Estimates, from a fitted model

# ML-estimated average atomic volume [Å³]; ML-estimated heat of formation [eV/atom]
KY₁₀Pb₉, 29.4 -0.65
Ga3Bi4H3S3O21, 11.83 -1.55
Ni₂SO₄, 11.13 -1.33
Ru6FeSb2, 14.89 -0.03
K₄SrV₂S₈ (Ibam, orthorhombic), 26.9 -1.38
Sr₆Nd₂Zn₃Br₆O₉, 19.74 -2.77
H₄RhC₅TaN₂O₂, 13.16 -0.50
MgTa, 19.41 0.10
Al6HgH8Br2N2 (P-1), 15.32 -0.58
CsBa(NO3)Cl2, 22.6 -1.72
Ca₂N₂O₇F₂, 12.74 -1.66
TiCo₂.₉₄Ni₀.₀₆, 11.78 -0.27
Tb₁.₉₇Y₀.₀₃Ge₂O₇, 13.22 -2.93
Rb₂ZnOs(CN)₆ (Fm-3m, cubic), 17.91 -0.17
LiInGe, 20.7 -0.28
PrZnMo₂O₈, 14.51 -2.42
RbSb₄Cl₁₃, 29.5 -1.13
NdMgGe, 23.7 -0.73
Ga₂Pr₄Se₉, 25.7 -1.70
Cs₃Al₂Cl₉, 32.0 -2.16
C₆H₁₁BCl₃F₂As, 12.44 -0.44
Ag₅ReO₆, 14.20 -0.73
Au₂CdSe₄, 23.9 -0.21
W₄O₁₁, 13.44 -2.15
AgH₁₀C₅IN₂O, 11.45 -0.14
Rb₂Nb₂P₂Se₁₁, 28.5 -0.70
LiFeF₄ (Pbcm, orthorhombic), 11.09 -2.76
TlRhO2, 14.04 -0.87
lutetium monogermanide (LuGe) (Cmcm, orthorhombic), 21.1 -0.89
Na₃AlP₃NS₉, 22.5 -0.86
Sm₃Ge₄Cu₄, 18.05 -0.64
Dy₂InO₂ (I4/mmm, tetragonal), 19.07 -2.66